Surrogate-model predictions

Task: estimate the ML-predicted r²SCAN+rVV10 result for the interface between Ga(010) and CeO2(110) (remark: this method failed a lab check: a work of adhesion's change between two substrates).
Answer: work of separation 1.5 J/m²